{"compound": "amorphous As9P6Se85", "method": "ML-r²SCAN", "remark": "a learned potential made the glass", "static k value": 9.3}
{"compound": "a-ZnGaSiSnOx (Zn:Ga:Si:Sn = 54:16:15:15)", "method": "ML-r²SCAN", "remark": "a learned potential made the glass", "static k value": 11.5}
{"compound": "aluminum nitride (101̄0) contacted by hafnium carbide", "method": "ML-r²SCAN", "interface energy per unit area [J m⁻²]": 2.55}
{"compound": "monoclinic LiY₂OsO₆", "space_group": "P2₁/c", "system": "missing O atom", "method": "ML-r²SCAN with HSE06 band edges", "remark": "further charges may be stable", "E(+/0) - E_VBM [eV]": 1.52}
{"compound": "Pnma LaLuO3(001) on Pmc21 ScAlN2(110) [wurtzite (10-10)]", "method": "ML-r²SCAN+rVV10 with HSE06 band edges", "valence band discontinuity ΔE_v (positive if higher in the film) [eV]": -1.28}
{"compound": "AgMnIn", "space_group": "Imma", "method": "ML-r²SCAN", "ΔH_f [eV atom⁻¹]": 0.00}
{"compound": "orthorhombic Gd₂SO₆", "space_group": "P2₁2₁2₁", "system": "interstitial Gd diffusion, ion charge: 3, path: the easiest", "method": "ML-r²SCAN on a learned potential's paths", "migration barrier [eV]": 1.17}
{"compound": "Ti2Ta2Ni11Te", "space_group": "R3m", "method": "ML-r²SCAN", "ΔH_f [eV atom⁻¹]": -0.34}
{"compound": "monoclinic K₂SbCl₅", "space_group": "P2₁/c", "method": "ML-r²SCAN+rVV10", "electron effective mass m* [m_e]": 1.86}
{"compound": "orthorhombic TaAsO₄", "space_group": "Pna2₁", "system": "temperature: 300 K", "method": "ML-r²SCAN", "lattice thermal conductivity without isotope scattering [W m⁻¹ K⁻¹]": 2.63}
{"compound": "In0.5625Al0.4375Sb/In0.6875Al0.3125As on CdS0.1875Te0.8125(110)", "method": "ML-HSE06 + SOC", "remark": "this method failed a lab check", "conduction band discontinuity ΔE_c (positive if higher in the second layer) [eV]": -1.10}
{"compound": "orthorhombic Rb₂CuMnS₄", "space_group": "Fddd", "method": "ML-r²SCAN+rVV10", "shear modulus μ [GPa]": 10.5}
{"compound": "tetragonal LaAl₃Te₆", "space_group": "I422", "system": "(001) facet, from the bulk band edges", "method": "ML-HSE", "VBM depth below vacuum [eV]": 5.34}
{"compound": "cubic TaIrCuGa", "space_group": "F4̄3m", "system": "missing Ga atom", "method": "ML-DD-RSH-CAM", "remark": "further charges may be stable", "E(0/−) - E_VBM [eV]": 0.13}
{"compound": "tetragonal MnFe₃Al₄", "space_group": "I4/mmm", "system": "(110) facet", "method": "ML-r²SCAN", "specific surface energy [J m⁻²]": 1.86}
{"compound": "P4/mmm TiAl(001) on I41/amd YSi2(001)", "method": "ML-r²SCAN+rVV10", "remark": "this method failed a lab check", "work of separation (WoS) [J m⁻²]": 4.32}